Machine-learning estimates, not calculations

compound & space group & system & theory & result \\
\hline
B3 AlAs & - & Mg in place of one Al atom next to a vacant Al site & surrogate HSE06 & neutral binding energy 0.67 eV \\
wurtzite GaN & - & complex of tungsten on the gallium site and an extra, interstitial gallium atom & estimated HSE06 & binding energy (positive if they attract) (Fermi level at mid-gap) 0 eV \\
zinc-blende GaAs & - & nearest-neighbor pair of substitutional Hf on the Ga sublattice and a B_Ga substitution & ML-predicted HSE06 & binding energy associated with B_Ga(0) + Hf_Ga(+1) → B_Ga–Hf_Ga(+1) 0.03 eV \\
c-Si & - & vanadium on a lattice site paired with phosphorus on a lattice site & ML-estimated HSE06 & binding energy (positive if they attract) (P_Si(+1) + vanadium_Si(-1) → P_Si–vanadium_Si(0)) 0.98 eV \\
wurtzite ZnO & P63mc & Sb on Zn's site next to interstitial H & ML-HSE06 & binding energy for E_F pinned at mid-gap -0.98 eV \\
zircon (ZrSiO4) & - & substitutional B on the Si site adjacent to a single Mn atom replacing Zr & estimated HSE06 & binding energy (positive if they attract) (B_Si(-1) + Mn_Zr(-1) → B_Si–Mn_Zr(-2)) -0.14 eV \\
HfO2 & Pca21 & Hf monovacancy paired with the Cu_i defect at nearest-neighbour distance & ML-HSE06 & binding energy (positive if they attract) (v_Hf(-2) + Cu_i(+2) → v_Hf–Cu_i(0)) 3.15 eV \\
wurtzite AlN & P63mc & O on N's site next to O on N's site & ML-predicted HSE06 & energy released by the reaction O_N(-1) + O_N(+1) → O_N–O_N(0) 1.17 eV \\
baddeleyite (ZrO2) & - & N substituting for O with Re at a site normally held by Zr as its nearest neighbour & surrogate HSE06 & binding energy when E_F lies at the conduction band's bottom -0.29 eV \\
orthorhombic Si2N2O & - & interstitial Na next to interstitial Ni & estimated HSE06 & binding energy of the +2 complex -0.68 eV \\
β-Ga2O3 & - & Ti replacing a Ga atom beside Mo on the Ga site & ML-estimated HSE06 & energy lowering upon pairing, Mo_Ga(0) + Ti_Ga(0) → Mo_Ga–Ti_Ga(0) 0.05 eV \\
cubic diamond (C) & - & nearest-neighbour configuration of substitutional Sc on the C site and a single Sn atom replacing C & ML-estimated HSE06 & binding energy associated with Sc_C(+1) + Sn_C(0) → Sc_C–Sn_C(+1) 4.34 eV \\
c-In2O3 & - & Se on the O sublattice next to Si at a site normally held by In & surrogate HSE06 & equilibrium binding energy at the host's own trapped hole's level -0.1 eV \\
hexagonal La2O3 & P-3m1 & La vacancy beside substitutional Se on the O sublattice & estimated HSE06 & complex binding energy for total charge -1 2.68 eV \\
zinc-blende GaP & - & In_Ga-Zr_Ga complex & estimated HSE06 & complex binding energy for total charge +1 0.05 eV \\
4H-SiC & P63mc & nearest-neighbour configuration of P occupying one C site and an empty Si lattice site & ML-HSE06 & binding energy for P_C(+1) + v_Si(-4) → P_C–v_Si(-3) 3.77 eV \\